Estimates, from a fitted model

Columns: ML-estimated heat conductivity [W/(cm K)]; ML-estimated melting point [kelvins]
KAg3S2: 0.0047 1069
ZrErS3: 0.061 1837
Cu0.55Ag0.4InTe1.7S0.3: 0.009 1016
F-43m TmPdSb: 0.031 1779
cubic Zr0.87Y0.13O1.926 (Fm-3m, No. 225): 0.023 2352
LaCo4Si12: 0.14 1583
CrAs3: 0.050 1177
ErNiRe: 0.11 1872
BeBi2S4: 0.009 1060
cubic SeCoBi (F-43m, No. 216): 0.026 1103
Mg0.1Hg0.9Te: 0.008 894
Cd0.92Be0.08Te: 0.021 1229
tetragonal Nd0.02Yb0.98VO4 (I4_1/amd, No. 141): 0.043 2077
Tb3NbO7: 0.010 2319
Cs6K6Er3Ni2F25: 0.010 1145
SnS0.2Se0.8: 0.011 1035
P2S5 (phosphorus pentasulfide): 0.036 549
P4/nmm CsAgSe: 0.0056 1035
K2Ta4O11: 0.027 1935
Nd0.07Ca4.93P3O12F: 0.020 1937
Er2Yb2Tm2Si6O21: 0.041 2164
B2GeO5: 0.09 1175
Mn2CrP12: 0.09 1313
hexagonal LiCs2Sb (P6_3/mmc, No. 194): 0.0079 853
Ho1.99Zn0.01O3: 0.079 2652
Zr0.98Y0.02O1.926: 0.060 2736
Sm3Fe5S12: 0.023 1420
Na8TiO6: 0.027 1259
EuFe2AsP3: 0.029 1415
CsTi2ScS6: 0.009 1447
MgBiPbS3F: 0.009 1099
LiPSe3: 0.019 718